Estimates, from a fitted model

Students should remember that Ba2CaWS6 [Fm-3m] has an ML-estimated highest phonon frequency of 485 cm-1.
Students should remember that Rh2PbSe4 has an ML-estimated highest phonon frequency of 216 cm-1.